Neural-network predictions for materials that may not exist.

ML-r²SCAN+D3 predicts that non-crystalline Ge$_{16}$Si$_{7}$Te$_{77}$ (remark: a learned potential made the glass) has a formation energy per atom of 0.07 eV per atom.
ML-r²SCAN+D3 gives non-crystalline As$_{21}$Te$_{79}$ (remark: a learned potential made the glass) a formation energy per atom of 0.12 eV per atom.
ML-r²SCAN+D3 predicts that non-crystalline Ga$_{73}$Si$_{6}$Se$_{12}$S$_{9}$ (remark: a learned potential made the glass) has a formation energy per atom of -0.43 eV per atom.
ML-r²SCAN gives non-crystalline Si$_{0.73}$Al$_{0.21}$Ti$_{0.06}$O$_{1.111}$N$_{0.523}$ (remark: a learned potential made the glass) a formation energy per atom of -2.28 eV per atom.